Ca$_{14}$NiCoO$_{16}$ (Pmmm) was studied in ML-r2SCAN+U, where its electron density of states mass equals 8.5 m_e.

Within ML-DFT (r2SCAN), Mg$_{2}$Ba$_{2}$TeO$_{6}$ (R$\bar{3}$m) is found to have an electron density of states mass of 1.51 m_e.

Within ML-DFT (r2SCAN), EuI$_{3}$O$_{9}$ (P2$_{1}$/c) is found to have an electron density of states mass of 13.6 m_e.

Within ML-r2SCAN+rVV10, Ag$_{2}$Sr$_{3}$PaSe$_{6}$ (C2/m) is found to have an electron density of states mass of 4.6 m_e.

CdSn$_{2}$ (P2$_{1}$/c) was studied in ML-r2SCAN+rVV10, where its electron density of states mass equals 0.44 m_e.

Within ML-r2SCAN+U+rVV10, InVCl$_{3}$ (P3) is found to have an electron density of states mass of 2.53 m_e.

LiAg$_{2}$SbS$_{4}$ (Pmn2$_{1}$) was studied in ML-DFT (r2SCAN), where its electron density of states mass equals 0.251 m_e.

Within ML-DFT (r2SCAN), MnTi$_{4}$O$_{10}$ (P$\bar{1}$) is found to have an electron density of states mass of 3.9 m_e.

Within ML-DFT (r2SCAN), Hg$_{3}$Ga$_{2}$Cr$_{12}$S$_{24}$ (I$\bar{4}$m2) is found to have an electron density of states mass of 0.36 m_e.

Within ML-r2SCAN+U, Ta$_{2}$Nb$_{4}$Zn$_{2}$Ga$_{4}$Mo$_{3}$O$_{24}$ (R$\bar{3}$) is found to have an electron density of states mass of 7.0 m_e.

Within ML-DFT (r2SCAN), ScF$_{3}$ (R$\bar{3}$) is found to have an electron density of states mass of 13.4 m_e.

Na$_{2}$CdF$_{4}$ (Pbam) was studied in ML-DFT (r2SCAN), where its electron density of states mass equals 0.53 m_e.

C20H14O2 (P-1) was studied in ML-r2SCAN+rVV10, where its electron density of states mass equals 5.0 m_e.

Within ML-DFT (r2SCAN), La$_{3}$GdO$_{4}$Br$_{4}$ (P4mm) is found to have an electron density of states mass of 9.9 m_e.

Tl$_{2}$YSmSe$_{4}$ (P2/m) was studied in ML-r2SCAN+rVV10, where its electron density of states mass equals 1.94 m_e.

C13H12Cl2O5 (P21/c) was studied in ML-r2SCAN+rVV10, where its electron density of states mass equals 8.1 m_e.

Within ML-r2SCAN+U, Pt$_{2}$VO$_{6}$ (C2/m) is found to have an electron density of states mass of 3.6 m_e.

Si12H9ClN2S (P-1) was studied in ML-r2SCAN+rVV10, where its electron density of states mass equals 2.30 m_e.

Within ML-DFT (r2SCAN), Na$_{2}$MgGa$_{4}$N$_{4}$H$_{20}$ (C2/c) is found to have an electron density of states mass of 0.68 m_e.

Within ML-DFT (r2SCAN), LiYMn2O6 (Pm, monoclinic) is found to have an electron density of states mass of 2.11 m_e.

RbAsO$_{3}$ (Immm) was studied in ML-r2SCAN+rVV10, where its electron density of states mass equals 0.64 m_e.

Within ML-DFT (r2SCAN), ZnHf(BO$_{3}$)$_{2}$ (R$\bar{3}$) is found to have an electron density of states mass of 2.01 m_e.

Within ML-r2SCAN+rVV10, Y$_{3}$Si$_{6}$N$_{11}$ (P4bm) is found to have an electron density of states mass of 2.8 m_e.

Si$_{11}$H$_{8}$N$_{3}$NiS$_{4}$ (P$\bar{1}$) was studied in ML-r2SCAN+rVV10, where its electron density of states mass equals 4.3 m_e.